# A fitted model's guesses for materials that may not exist (not calculations)

[ML-r2SCAN and r2SCAN+rVV10] orthorhombic RbSb [Amm2]: static dielectric constant = 9.3
[ML-DFT-r2SCAN] Y3BO6 [Cc]: static dielectric constant = 13.5
[ML-DFT-r2SCAN] cubic (CH3F)2(Cl2) [F-43m]: static dielectric constant = 4.26
[ML-PBE0] monoclinic CaCO3 [C2/c]: static dielectric constant = 8.1
[ML-r2SCAN and r2SCAN+rVV10] Ba2Ag2Te2S [C2/m]: static dielectric constant = 14.5
[ML-r2SCAN+rVV10, with HSE06's ε∞] orthorhombic Y2Zn2Se5 [C222_1]: static dielectric constant = 13.9
[ML-DFT-r2SCAN] monoclinic Sc2SnO5 [Cc]: static dielectric constant = 14.3
[ML-r2SCAN and r2SCAN+rVV10] orthorhombic Rb2SiAs2 [Ibam]: static dielectric constant = 9.2
[ML-r2SCAN+rVV10 and PBEsol+U] Rb5Ca4Nb2Br9Cl10 [P-1]: static dielectric constant = 6.8
[ML-r2SCAN and r2SCAN+rVV10] orthorhombic Y2ScAlSeS5 [Pnma]: static dielectric constant = 14.7
[ML-DFT-r2SCAN] Cs14Sr3MnGe7O26 [P1]: static dielectric constant = 10.0
[ML-DFT-r2SCAN] rhombohedral In24Te3WO48 [R-3]: static dielectric constant = 16.4